# Learned estimates of DFT results for real and hypothetical materials

Zn3Pd3Al [R-3m] was studied in ML-r²SCAN, where its lowest plasma frequency equals 5.26 eV. Ni₂Cr₃Y [No. 51] was studied in ML-r²SCAN, where its interband ε2 (3 eV) equals 17.3. Within ML-r²SCAN, Fe₅Ga₂Y₅ [No. 115] is found to have a density of 5.87 g/cm³. Within ML-r²SCAN, CaRe₃Sb₄Rh₃ [No. 187] is found to have a daylight through a 10 nm film of 22.3 %. Within ML-r2SCAN+U, ZnAg₂NiO₆ [No. 15] is found to have a mean field temperature of 46 K. LiSiInO₄ [No. 82] was studied in ML-HSE06, where its reflectance below the gap equals 0.0634. Ta₁₆P₁₅ [No. 35] was studied in ML-r²SCAN, where its net magnetic moment equals 0.000 μB per atom. the Mo₂C(010)/ScS(100) interface was studied in ML-r2SCAN+rVV10, where its contact potential equals 1.62 eV. HgLiKCl₂F₂ [No. 11] was studied in ML-r2SCAN+rVV10 shifted to the HSE06 gap, where its efficiency of an ideal solar cell 0.5 μm thick by direct absorption equals 0.0 %. Within ML-r²SCAN, AlLaSb₂ [No. 108] is found to have an absorption of a small sphere in water (400 to 700 nm) of 9.8 μm²/μm³. Hf₃Ge₆Rh₁₀ [No. 191] was studied in ML-r²SCAN, where its sunlight absorbed by an opaque piece equals 43.6 %. Al₆Sc₂Y [No. 3] was studied in ML-r²SCAN, where its elastic constant (C44) equals 61.4 GPa. Mn₃MgSe₄ [No. 115] (at 300 K) was studied in ML-r2SCAN+rVV10, where its frequency below which heat is carried (50%) equals 35.3 cm-1. Within ML-r2SCAN+rVV10, the neutral point defect v_{Ca} in Ca₄SbNTe [No. 63] (Ca-rich) is found to have a change of net moment of 0.00 μB. AcGaAlH [P3m1] was studied in ML-r²SCAN, where its widest phonon gap equals 542 cm-1. Within ML-r²SCAN, Co₆MnSc₂As₃ [No. 165] is found to have a net magnetic moment of 0.632 μB per atom. Within ML-r²SCAN, CsN2H5S2O6 [P212121] is found to have a formation energy with spin-orbit coupling of -1.06 eV/atom. NaAsSe₂ [No. 6] was studied in ML-r2SCAN+rVV10, where its cohesive energy equals 2.98 eV/atom. Within ML-r²SCAN, In₂Pd₃Sc [No. 62] is found to have a sunlight absorbed by an opaque piece of 40.3 %. Within ML-r²SCAN, Pt₇HfGe₂ [No. 139] is found to have a reflectance (633 nm) of 56.2 %. Within ML-r2SCAN+rVV10, HfSb₂O₄Se [No. 123] is found to have a net magnetic moment of 0.000 μB per atom. the Pd(111)–TiAl-terminated Ti₃AlC(001) interface was studied in ML-r2SCAN+rVV10, where its spacing equals 2.03 Å. Within ML-r²SCAN, Cd₂BeO₃ [No. 164] is found to have a hole polaron mass of 3.49 m_e. BCl3 [Imm2] was studied in ML-HSE06, where its predicted band gap with spin-orbit coupling equals 6.51 eV. the cubic GeTe(100)/BaAgSb(112̄0) interface, fit 3 was studied in ML-r2SCAN+rVV10, where its interface dipole equals 0.71 eV. Within ML-r2SCAN, of the electrons alone, at long wavelengths, Ba2YSb3Te8 [C2/m] is found to have a refractive index of 3.62. CaF₂(110) deposited on SrO(100) was studied in ML-r2SCAN+rVV10 with HSE06 band edges, where its conduction offset (film less substrate) equals 1.05 eV. Within ML-r²SCAN, Cd2Cu7(AsO4)6 [P-1] is found to have a minimum lattice thermal conductivity of 1.13 W/(m K). Within ML-r2SCAN+rVV10 with HSE06 band edges, the point defect Hᵢ in SmCsSiS₄ [No. 19] (in the growth that favours it most) (remark: further charges may be stable) is found to have a formation energy with Fermi level at valence band top (charge -1) of 4.28 eV. Within ML-r²SCAN, MgCu₂SiSe₃O [No. 8] is found to have a size of hydrostatic d of 1.73 pC/N. VAu₆Ge [No. 25] was studied in ML-r²SCAN, where its unscreened plasma energy of free electrons equals 3.31 eV. ordered Ga₀.₇₅Al₀.₂₅ [No. 194] was studied in ML-r²SCAN, where its interband ε2 (1 eV) equals 74.